crystal, functional, density [g/cm³]
amorphous Si93Ta7 oxynitride with 8% N, an ML model of a learned potential, 2.7
amorphous Se₅₄Sb₂₃Ga₁₇Ge₆, an ML model of a learned potential, 5.1
amorphous As10Ge7Ga10Se73, an ML model of a learned potential, 4.2
"amorphous MgO-SiO₂-Sc₂O₃ (44.9 mol% SiO₂ and 2 mol% Sc₂O₃, balance MgO)", an ML model of a learned potential, 2.7
amorphous Al₂O₃/MgO-doped SiO₂ (14.9 mol% Al₂O₃ and 9.2 mol% MgO), an ML model of a learned potential, 2.4
amorphous Te₄₆Sb₂₉Ge₁₆Ta₉, an ML model of a learned potential, 5.8
"amorphous SiO₂-MgO-SrO (17 mol% MgO and 15 mol% SrO, balance SiO₂)", an ML model of a learned potential, 2.7
amorphous Ge41Al39Ta11Sr9 oxynitride with 20% N, an ML model of a learned potential, 4.2